4H-SiC covered by Sm0.9Nb0.1O1.6 by ML-r2SCAN with hybrid band edges (remark: a learned potential made the glass; this method failed a lab check; 4f levels left out) -> conduction-band offset ΔEc (insulator minus the semiconductor) -0.2 eV
SrY2O4 (Fd-3m) by ML-r2SCAN meta-GGA -> static relative permittivity 13
a-(MgO)0.718(La2O3)0.282 by an ML model of a learned potential -> mass density 4.8 g/cc
CsP4N7 (C2/c), (10-1) surface by ML-r2SCAN meta-GGA -> VBM depth below vacuum 5.4 eV
film of I4/mmm K2HgO2(001) on C2/c Ba2ZnO3(010) by ML-r2SCAN+rVV10 with HSE06 band edges -> valence band discontinuity ΔEv (positive if higher in the film) -0.6 eV
chalcopyrite Ga2SbAs by ML-r2SCAN meta-GGA -> K0 62 GPa
K2SrPuO6 (Fm-3m) by ML-r2SCAN meta-GGA -> mh* 6 m₀
C2/m TaSb2(001)/I-42m Cu2ZnSiTe4(110), fit 3 by ML-r2SCAN+rVV10 with HSE06 band edges (remark: this method failed a lab check) -> Schottky barrier Φn 0.5 eV
MnAlIn2Bi (R-3m) by ML-r2SCAN meta-GGA -> K0 46 GPa
Fe2In (I4/mcm), Fe migration by the vacancy mechanism, path: the easiest by ML-r2SCAN on a learned potential's paths -> barrier height for migration 0.8 eV
BaIn4Se6 (P1) by ML-r2SCAN+rVV10 -> mh* 1.1 m₀
Ti6Sn2O (P-3m1) by ML-r2SCAN meta-GGA -> elastic shear modulus 45 GPa
1L GaTe contacted by Ir(111) by ML-r2SCAN+rVV10 -> unrelaxed work of adhesion 1.2 J/m2
WNi4 on O-terminated diamond(001) by ML-r2SCAN with HSE06 band edges (remark: this method failed a lab check) -> Schottky barrier Φn 3.2 eV
cubic Laves phase yttrium dialuminide by ML-r2SCAN meta-GGA -> elastic shear modulus 68 GPa
Y5Si3/Cd2SeTe(001) contact by ML-r2SCAN with HSE06 band edges (remark: this method failed a lab check) -> Schottky barrier Φn -0.3 eV